Learned estimates of DFT results for materials that may not exist:

Calculations on the calcium mercury arsenide Ca2HgAs2 (Cmc21) with ML-r2SCAN yield a mean lattice thermal conductivity with one isotope of each element at 300 K by the Boltzmann equation in r2SCAN of 1.11 W/(m K).

With ML-r2SCAN+U, we obtain for Rb4Ni3F10 (Cmce) (at 300 K) an isotopically pure lattice thermal conductivity of 1.20 W/(m K).

Calculations on lithium cadmium borate (I4/mmm) (at 300 K) with ML-r2SCAN yield an isotopically pure lattice thermal conductivity of 6.2 W/(m K).

With ML-r2SCAN+rVV10, we obtain for BaPd2S3 (P21/m) a mean lattice thermal conductivity with one isotope of each element at 300 K by the Boltzmann equation in r2SCAN of 1.66 W/(m K).